Compound; Symmetry; System; Theory; Remark; (0/-) level relative to the valence band maximum [eV]
ZnAs2O4; P21/c; N on O's site; ML-r2SCAN+rVV10 with HSE06 band edges; further charges may be stable; 1.8